Calculated results with some random noise added

4H-SiC, one Mg atom in place of a host Si atom as a nearest neighbour of Si substituting for C; approximate HSE06; association energy for Mg_Si(+1) + Si_C(+1) + h⁺ → Mg_Si–Si_C(+3): 4.13 eV
Si-I, Sb on Si's site next to interstitial Si; approximate HSE06 (remark: Sb_Si–Si_i(+1) is lower with its parts further apart); transition level above valence band (+2/+1): 0.45 eV
monoclinic HfO2, Ba substituting for Hf immediately neighbouring the Nb_Hf substitutional defect; approximate HSE06 (remark: the host may rearrange around Ba_Hf(0)); binding energy in the neutral charge state: 2.95 eV
β-Ga2O3, interstitial Au atoms, q = +1; approximate r2SCAN; rate-limiting migration barrier (along [0 1 0]): 0.85 eV